Within ML-r2SCAN, the a-SiO2/tin oxide/a-HfO2 heterostructure with an interlayer cation sheet density of 3.6×10¹⁴ cm⁻² (remark: a learned potential made the glass; this method failed a lab check; the HfO2 is largely crystalline) is found to have a threshold voltage shift of -0.016 V.

the (110) YCo5Ga7 surface (Imm2) was studied in ML-r²SCAN+rVV10, where its work function Φ equals 4.29 eV.

A neutral Zn vacancy in Ba5Al5Zn (P-6m2) (Zn-rich) was studied in ML-r2SCAN, where its formation enthalpy equals 0.62 eV.

Within ML-r²SCAN with hybrid band edges, GaAs covered by Al0.5P0.5O1.45N0.36 (remark: a learned potential made the glass; this method failed a lab check) is found to have a conduction band discontinuity (barrier for electrons) of 3.36 eV.

amorphous CoWB (atomic ratio Co:W:B = 59:14:27) was studied in ML-r2SCAN (remark: a learned potential made the glass), where its mass density ρ_m equals 10.57 g/cm^3.

Ba2Mg2NiPd15 (P2_1/m) was studied in ML-r2SCAN, where its plasma energy equals 2.68 eV.

Within ML-r2SCAN, Y5Ru4Si14 (P21/c) is found to have a plasma energy of 1.86 eV.

Within ML-r2SCAN, a neutral Mn vacancy in MnAs (Fm-3m) (Mn-rich) is found to have a formation enthalpy of 1.44 eV.

The (110) surface of Pd4Ga (Fdd2) was studied in ML-r2SCAN, where its work function Φ equals 4.79 eV.

Within ML-r2SCAN, MgSc2S4 (C2/m) (at 300 K) is found to have a monoisotopic lattice thermal conductivity of 5.8 W m-1 K-1.

MgGa4GeP6 (C222) was studied in ML-r²SCANh, where its predicted E_gap equals 2.07 eV.

Within ML-r2SCAN, Ru2Si3 (P-4c2) (remark: without LO-TO splitting) is found to have a highest Γ-point phonon frequency of 502 cm⁻¹.

K5VIn2Se6 (P3_112) was studied in ML-r²SCAN+rVV10, where its electron effective mass m* equals 5.6 m₀.

I4/mcm TlSe(211) on Fm-3m K2Te(110) was studied in ML-r²SCAN+rVV10 with HSE06 band edges, where its valence band lineup (TlSe measured from K2Te) equals 0.78 eV.

A dilute W solute in Ti (P63/mmc) was studied in ML-r2SCAN, where its ΔH_sol (elemental solute reference) equals 0.75 eV.

Within ML-r2SCAN, OsB2 on InAs(110) is found to have an interface energy per unit area of 1.61 J m⁻².

Within ML-r2SCAN, La4Ni3Si (Pmm2) is found to have a ΔE_f of -0.40 eV/atom.

Within ML-r²SCAN with hybrid band edges, 3C-SiC covered by Ga0.6Al0.4O1.5 (remark: a learned potential made the glass; this method failed a lab check) is found to have a conduction band discontinuity (barrier for electrons) of 0.61 eV.

Within ML-r2SCAN, KNa7Pb2O7 (R-3c) is found to have a m_h of 10.2 m₀.

Within ML-HSE06 + spin-orbit coupling, the Hg0.3125Mg0.6875S0.5Te0.5/GaSb0.9375P0.0625 interface on a (001) GaSb substrate (remark: this method failed a lab check) is found to have a valence band lineup (Hg0.3125Mg0.6875S0.5Te0.5 measured from GaP0.0625Sb0.9375) of -1.24 eV.

amorphous Si40S60 was studied in ML-HSE06 (remark: a learned potential made the glass), where its predicted band gap excluding tail states equals 3.45 eV.

Within ML-r2SCAN, a neutral N vacancy in Zn3Sc3N5 (P63/mmc) (N-rich) is found to have a formation enthalpy of 0.65 eV.

Within ML-r2SCAN, TlEuTa2O8 (P4/nnc) (temperature: 300 K) is found to have a monoisotopic lattice thermal conductivity of 3.4 W m-1 K-1.

Within ML-r²SCAN+rVV10 with HSE06 band edges, the Ag(110)/KZnF3(100) interface (remark: this method failed a lab check) is found to have a φ_Bn of 2.35 eV.

Within ML-r2SCAN, EuInAl (C2/m) is found to have a predicted E_gap of 0.00 eV.

Within ML-r²SCAN+rVV10, KLiThS3 (Cmcm) is found to have a static ε_r of 11.1.

Within ML-r2SCAN, EuGeRuO6 (P312) is found to have an incompressibility of 152 GPa.

Within ML-r²SCAN+U+rVV10, Cu2Mn3Cr(PO4)6 (P1) is found to have an incompressibility of 141 GPa.

Ba2Ce3Ga12Pd7 (P-1) was studied in ML-r2SCAN, where its G equals 33.8 GPa.

Within ML-r²SCAN+U+rVV10, FrTl2MnCl5 (I4/mcm) is found to have an electron effective mass m* of 0.87 m₀.

Within ML-r²SCAN+rVV10 with HSE06 band edges, Ba(110) on BP(110) (zinc blende structure) is found to have a φ_Bn of 1.08 eV.

Within ML-r²SCAN with HSE06's shift, amorphous Te23Y12.4O64.6 (remark: a learned potential made the glass; this method failed a lab check) is found to have a predicted Tauc gap of 3.78 eV.